Neural-network predictions for materials that may not exist (not first-principles results).

* Ba0.5Sr0.5Hf0.5Sn0.5O3/Ca0.5Pb0.5SnSe3 on a (001) YInO3 substrate: an ML model of a dielectric-dependent hybrid + spin-orbit coupling (remark: this method failed a lab check) conduction band offset ΔEc (positive if lower in the first layer) -2.80 eV
* InTaO4(010) (wolframite type) with a Ni(001) overlayer: ML-r2SCAN+rVV10 with HSE06 band edges n-SBH 1.78 eV
* MgBe2Se2S(1 1 0) surface [Cmc2_1]: ML-r²SCAN ionization potential (IP) 6.59 eV
* Ta2MgBa3O9 [P-3m1], K substitutional on Ba, in the growth limit that most favours this defect: ML-r2SCAN with HSE06 band edges (remark: further charges may be stable) formation energy with the Fermi level at midgap -0.45 eV
* Mg0.7Ta0.3O1.45–4H-SiC interface: ML-r2SCAN with hybrid band edges (remark: a learned potential made the glass; this method failed a lab check) conduction-band offset ΔEc (insulator relative to the semiconductor) 0.51 eV
* OsO2(110) (rutile type) with a Sn(100) overlayer: ML-r2SCAN+rVV10 (remark: this method failed a lab check) ideal work of separation 1.83 J m-2
* Cd2Bi2Te9 [Fddd]: ML-HSE06 predicted band gap Eg 0.35 eV
* ZnBe3Te4 [P-43m], Fe on Zn's site: ML-HSE06 (remark: further charges may be stable) transition level ε(0/1+) measured from the VBM 0.01 eV
* PdAg2Cl4 [Cmce], O substitutional on Cl: an ML model of the study of a defect (r2SCAN+rVV10, against HSE06's band edges) (remark: further charges may be stable) defect formation energy at mid-gap under the most favorable growth conditions 1.64 eV
* GaAs/Si0.75Ge0.25 on Ge(110): ML-HSE06 + spin-orbit coupling (remark: this method failed a lab check) conduction band offset ΔEc (positive if lower in the first layer) -0.28 eV
* Al0.625Ga0.375As/Hg0.3125Zn0.0625Cd0.625S on AlAs0.25P0.75(001): ML-HSE06 + spin-orbit coupling (remark: this method failed a lab check) valence band offset ΔEv (positive if lower in the second layer) 0.82 eV
* melt-quenched amorphous Na77H23 (at.%, mass density 2.326 g cm⁻³): ML-r2SCAN+rVV10 (remark: a learned potential made the glass) E-modulus 34.7 GPa